Surrogate-model predictions for known or invented materials (not calculations):

| formula | space group | system | method | ionization potential [eV] |
|---|---|---|---|---|
| RbScF4 | Ima2 | (110) surface, from the bulk band edges | ML-r²SCAN | 8.5 |
| BaCo2O3 | C2/c | (100) surface, from the bulk band edges | ML-r²SCAN | 3.0 |
| Sn₂SiF₈(201̄) surface | C2/m, No. 12 | from the bulk band edges | ML-r2SCAN+rVV10 | 7.3 |
| BaZn₂Si₂O₇(010) surface | Cmcm, No. 63 | from the bulk band edges | ML-r²SCAN | 5.7 |
| MgBeTe₂(001) surface | I4̄2d, No. 122 | from the bulk band edges | ML-HSE | 6.4 |
| Ca₂CoH₅(102) surface | P4/nmm, No. 129 | from the bulk band edges | ML-HSE | 3.7 |
| ordered Sr₀.₅Ca₀.₅SO₄(001) surface | Amm2, No. 38 | from the bulk band edges | ML-r2SCAN+rVV10 | 7.7 |
| SnSe(111) surface | Cmcm, No. 63 | from the bulk band edges | ML-HSE | 4.7 |